Surrogate-model predictions

LaMg (110) (Pm3̄m) deposited on lead titanate (210) (P4mm) by ML-r²SCAN+rVV10 (remark: this method failed a lab check: work of separation) => ideal work of separation (W_sep) 2.64 J m⁻²
zirconium dodecaboride (100) (Fm3̄m) deposited on HfW₂ (110) (Fd3̄m) by ML-r²SCAN+rVV10 => ideal work of separation (W_sep) 5.76 J m⁻²
ZrMo₂ (111) (Fd3̄m) deposited on TaNi₃ (010) (Pmmn) by ML-r²SCAN+rVV10 => ideal work of separation (W_sep) 5.35 J m⁻²
dinickel germanide (001) (Pnma) deposited on zinc hexafluorostannate (011̄2) (R3̄) by ML-r²SCAN+rVV10 (remark: this method failed a lab check: work of separation) => ideal work of separation (W_sep) 0.72 J m⁻²
BaNb₄O₆ (100) (P4/mmm) deposited on scandium monosilicide (111) (Cmcm) by ML-r²SCAN+rVV10 => ideal work of separation (W_sep) 2.49 J m⁻²
P4/mmm NbRu(101) on P63/mmc AuSn(0001) by ML-r²SCAN+rVV10 => ideal work of separation (W_sep) 2.81 J m⁻²
ScRh₃ (100) (Pm3̄m) deposited on PtSb (101̄0) (P6₃/mmc) by ML-r²SCAN+rVV10 => ideal work of separation (W_sep) 2.88 J m⁻²
PdCu₃ (110) (Pm3̄m) deposited on Sr₃BiN (110) (Pm3̄m) by ML-r²SCAN+rVV10 (remark: this method failed a lab check: work of separation) => ideal work of separation (W_sep) 2 J m⁻²
SrMg₂As₂ (0001) (P3̄m1) deposited on zirconium diselenide (0001) (P3̄m1) by ML-r²SCAN+rVV10 => ideal work of separation (W_sep) 0.51 J m⁻²
La₄Ti₃O₁₂ (101̄4) (R3̄) deposited on bismuth oxychloride (001) (P4/nmm) by ML-r²SCAN+rVV10 => ideal work of separation (W_sep) 0.35 J m⁻²
Fm-3m Co2MnAl(100) on I4/mcm Mo2B(001) by ML-r²SCAN+rVV10 => ideal work of separation (W_sep) 5.55 J m⁻²
P63/mmc Ti2GaN(0001) on I-43m Pd16S7(110) by ML-r²SCAN+rVV10 => ideal work of separation (W_sep) 4.74 J m⁻²
niobium monoboride (111) (Cmcm) deposited on vanadium nitride (100) (Fm3̄m) by ML-r²SCAN+rVV10 => ideal work of separation (W_sep) 3.24 J m⁻²
P21/m ZrTe3(001) on I-42d CuAlS2(101) by ML-r²SCAN+rVV10 (remark: this method failed a lab check: work of separation) => ideal work of separation (W_sep) 0.31 J m⁻²
LaMg₂ (110) (Fd3̄m) deposited on ruthenium (101̄0) (P6₃/mmc) by ML-r²SCAN+rVV10 => ideal work of separation (W_sep) 3.81 J m⁻²
zirconium disulfide (0001) (P3̄m1) deposited on ceria (111) (Fm3̄m) by ML-r²SCAN+rVV10 => ideal work of separation (W_sep) 0.49 J m⁻²
VNi₃ (001) (I4/mmm) deposited on nickel germanide (011) (Pnma) by ML-r²SCAN+rVV10 => ideal work of separation (W_sep) 3.53 J m⁻²
iridium oxide (100) (P4₂/mnm) deposited on gadolinium orthogallate (001) (Pnma) by ML-r²SCAN+rVV10 (remark: this method failed a lab check: work of separation) => ideal work of separation (W_sep) 3.48 J m⁻²
I4/mmm MoSi2(101) on I41/amd Mo2N(001) by ML-r²SCAN+rVV10 => ideal work of separation (W_sep) 3.27 J m⁻²
PtIn₂ (111) (Fm3̄m) deposited on SRO (010) (Pnma) by ML-r²SCAN+rVV10 => ideal work of separation (W_sep) 1.78 J m⁻²
Ba₃As₂O₈ (0001) (R3̄m) deposited on cesium oxide (0001) (R3̄m) by ML-r²SCAN+rVV10 => ideal work of separation (W_sep) 0.29 J m⁻²
Bi₃Se₄ (0001) (R3̄m) deposited on gallium phosphide (111)B (F4̄3m) by ML-r²SCAN+rVV10 (remark: this method failed a lab check: work of separation) => ideal work of separation (W_sep) 0.54 J m⁻²
scandium diboride (112̄0) (P6/mmm) deposited on Cu₆Sn₅ (001) (C2/c) by ML-r²SCAN+rVV10 => ideal work of separation (W_sep) 3.06 J m⁻²
titanium nitride (001)/tugarinovite-structured tungsten dioxide (100) by ML-r²SCAN+rVV10 (remark: this method has passed no lab check, and failed one on pairs that react) => separation work 1.73 J m⁻²